Mg8TeSe7 (space group No. 216), Mg vacancy migration, ion charge: 2, path: the easiest / ML-r²SCAN on a learned potential's paths / activation energy for migration: 0.8 eV
Ta2Nb5 (space group No. 139), (100) facet / ML-r2SCAN meta-GGA / surface energy γ: 2.5 J/m^2
Li2NiMn2O6 (space group R-3) / ML-r²SCAN+U+rVV10 / hole effective mass m_p*: 5 mₑ
TeS2O9 (space group No. 2) / ML-r2SCAN meta-GGA / CBM effective mass: 1.9 mₑ
Pb(001) on LiCl(110) (rock salt structure) / ML-r²SCAN+rVV10 with HSE06 band edges / electron injection barrier: 3.8 eV
Re3Rh (space group Pm-3m) / ML-r2SCAN meta-GGA / predicted band gap E_g: 0.0 eV
film of ZrIr2 on Ge(110) / ML-r²SCAN with HSE06 band edges (remark: this method failed a lab check) / electron injection barrier: 0.5 eV
YGe2 (space group No. 141) / ML-r2SCAN meta-GGA / orientation-averaged linear expansion coefficient α(300 K): 18 ppm/°C
film of ZrB12 on CdZnTe2(001) / ML-r2SCAN meta-GGA / interfacial energy per unit area (γ_int): 1.5 J/m^2
C6H16I2N12O (space group No. 36) / ML-HSE06 hybrid DFT / predicted band gap E_g: 4.5 eV
TiSi-terminated Ti5Si3(10−11) covered by Ni(111) / ML-r²SCAN+rVV10 (remark: this method failed a lab check) / ideal work of separation: 4.1 J/m^2
Sr2InN (space group Cmcm) / ML-DFT (PBEsol) / ΔE_f: -0.6 eV atom⁻¹
HoNbO3 (space group No. 46), W_Nb / ML-DD-RSH-CAM (remark: further charges may be stable; 4f levels left out) / (1+/0) donor level above the valence band: 1.6 eV
Mg3Pd2Ga (space group No. 164) / ML-r2SCAN meta-GGA / predicted band gap E_g: 0.0 eV
CdTe (space group No. 160), at 300 K / ML-r²SCAN+rVV10 / lattice thermal conductivity without isotope scattering: 4 W/m·K
TeO2(101) on a ZnO(11-20) substrate / ML-r²SCAN+rVV10 with HSE06 band edges / hole barrier from TeO2 into ZnO: -0.4 eV
melt-quenched amorphous Hf0.5Zn0.38B0.12O1.56 / ML-r²SCAN+rVV10 (remark: a learned potential made the glass) / ΔE_form: -2.9 eV atom⁻¹
Tb3In5Po12 (space group No. 11) / ML-r2SCAN meta-GGA / CBM effective mass: 0.19 mₑ
CuSbSe (space group C2/m), (20-1) surface / an ML model of the study of adsorption in HSE06 (starting from r²SCAN+rVV10's structures) / E_ad of H using HSE06: 0.4 eV
KPrTe2 (space group I41/acd) / ML-r²SCAN+rVV10 (remark: 4f levels left out) / predicted band gap E_g: 1.4 eV
AlTi4N3(0001)/TiGa3(112) / ML-r²SCAN+rVV10 (remark: this method failed a lab check) / ideal work of separation: 4.2 J/m^2
Pt2Si3(10-10)/Ca2SnO4(010) stack / ML-r²SCAN+rVV10 with HSE06 band edges (remark: this method failed a lab check) / electron injection barrier: 1.0 eV
NbS3 (space group No. 2), N_S / ML-DD-RSH-CAM (remark: further charges may be stable) / acceptor ionization energy (0/1−): 1.0 eV
Cu2ZnGeO2S2 (space group No. 5) / ML-r2SCAN meta-GGA / low-frequency dielectric constant: 11